Surrogate-model predictions

P6/mmm BaAg5(10-10) on P63/mmc Ti3Al(10-10) / ML-r²SCAN+rVV10 / work of separation 2.84 J/m²
P63/mmc Ti2AlC(0001) on Fm-3m HgF2(111) / ML-r²SCAN+rVV10 (remark: this method failed a lab check: work of separation) / work of separation 5.4 J/m²
Ni(110) deposited on FeAl$_6$(001) / ML-r²SCAN+rVV10 / work of separation 4.49 J/m²
YbPd(110) deposited on Ba$_2$ZnAs$_2$(110) / ML-r²SCAN+rVV10 (remark: this method failed a lab check: work of separation) / work of separation 0.95 J/m²
Ba$_2$ZnBi$_2$(110) deposited on InSe(0001) [P6$_3$/mmc] / ML-r²SCAN+rVV10 / work of separation 0.41 J/m²